These calculated values have been blurred a little, so none is exact.

System: the Zr-vacancy pair (Zr_Ga–V_Ga) in β-Ga2O3 (remark: the host may rearrange around Zr_Ga–v_Ga(+1); Zr_Ga–v_Ga can rearrange into a lower defect); functional: approximate r2SCAN; (+/0) CTL above the VBM: about 0.88 eV.
With approximate r2SCAN, the (4+/3+) CTL above the VBM for the In-N pair (In_Hf–N_O) in monoclinic HfO2 is 0.15 eV.
Going by approximate r2SCAN, the acceptor ionization energy (0/-) for the B-vacancy pair (B_Si–V_O) in alpha-quartz SiO2 should be 4.51 eV.
For the (2+/+) CTL above the VBM for the N-vacancy pair (N_O–V_O) in MgO, the approximate r2SCAN value is about 0.73 eV.
In approximate PBE0, the acceptor ionization energy (0/-) associated with Ti at the Zr position (Ti_Zr) in monoclinic ZrO2 is about 4.75 eV.
Evaluating the (5-/6-) CTL above the VBM for the Ta-Y pair (Ta_Hf–Y_Hf) in ferroelectric orthorhombic HfO2 (remark: some electrons of Ta_Hf–Y_Hf(-5) may be the host's own; Ta_Hf–Y_Hf(-5) may not be converged; some electrons of Ta_Hf–Y_Hf(-6) may be the host's own; Ta_Hf–Y_Hf(-6) may not be converged) with approximate r2SCAN gives 4.85 eV.
